Estimates, from a fitted model

ML-estimated band gap [eV]:
Tb1.95Fe0.05S3, 2.31
BiBr0.64I0.36, 0.17
Hg1 K2 Se2, 2.38
AlSb2H15C5Cl4, 3.76
BaHo1.9Eu0.1O4, 4.75
monoclinic F1 H2 O2 Yb1 [#11], 4.64
Gd0.02Pr1.98TeO2, 2.53
Li0.99Na0.01I, 6.00
NaRhGeO4, 2.29
Sr2GaGeN0.9In0.1, 0.63
S11 Sn1 Y7, 2.31
Al2 Lu8 S21 Sb2 Sm2, 2.08
K0.96Na0.04OH, 5.34
B12H12INa3, 5.45
Ba0.2Mg1.8AgInTe4, 1.57
K2 Mg2 O12 V3, 2.96
Ca3LaTa3O12, 4.57
orthorhombic Cu1 Rb2 Se4 Te1 [#70], 1.30
K2HgSe2(Li2O)2 [Cccm], 2.47
Be0.27Zn0.73O, 4.10
cesium zirconium iodide (Cs2ZrI6), 2.30
Ga2 Rb2 S6 Si1, 3.63
Cl3 Gd3 O6 S1, 5.55
KCu2Nb0.95V0.05S4, 2.19
Ba2 Ga2 O5, 4.46
Ce1 Co1 K1 Se3, 1.23
Cd0.71Zn0.29S, 2.67
In4As3P, 0.59
Ga1.98Al0.02O3, 4.97
HgTb2S1.54Se2.46, 1.68
SiBiS3, 1.33
Ba4GeP4, 1.15